## a-B0.55In0.28Hf0.17O1.153N0.288
ML-r²SCAN results
remark: a learned potential made the glass
static dielectric constant: 11

## a-(HfO2)0.706(ZrO2)0.225(Nb2O5)0.07
ML-r²SCAN results
remark: a learned potential made the glass
static dielectric constant: 21

## amorphous Sb74Al22Ga4 oxide
ML-r²SCAN results
remark: a learned potential made the glass
static dielectric constant: 13

## amorphous Ga36Zn27Sn20In17 oxide
ML-r²SCAN results
remark: a learned potential made the glass
static dielectric constant: 14

## a-(HfO2)0.74(SiO2)0.21(TiO2)0.05
ML-r²SCAN results
remark: a learned potential made the glass
static dielectric constant: 15

## amorphous H81Ba19 oxide
ML-r²SCAN results
remark: a learned potential made the glass
static dielectric constant: 10

## a-As16Se56S28 (at.%)
ML-r²SCAN results
remark: a learned potential made the glass
static dielectric constant: 8

## a-(HfO2)0.813(In2O3)0.07(SnO2)0.118
ML-r²SCAN results
remark: a learned potential made the glass
static dielectric constant: 18